Estimated by a model fitted to DFT

Task: estimate the estimated r2SCAN+rVV10 result for the orthorhombic perovskite barium titanate (010)/orthorhombic calcium stannate (001) interface.
Answer: interfacial work of separation 2.72 J/m²

Task: estimate the estimated r2SCAN+rVV10 result for the trigonal Ti3O(0001)/TiAl3-type NbGa3(001) interface.
Answer: interfacial work of separation 4.2 J/m²

Q: What does estimated r2SCAN+rVV10 give for the rutile-type ruthenium dioxide (100)/trirutile magnesium antimonate (100) interface (remark: this method failed a lab check: work of separation)?
A: The interfacial work of separation is 3.26 J/m².

Task: estimate the estimated r2SCAN+rVV10 result for the fcc copper(100)/chalcopyrite-type zinc tin antimonide (100) interface (remark: this method failed a lab check: work of separation).
Answer: interfacial work of separation 1.57 J/m²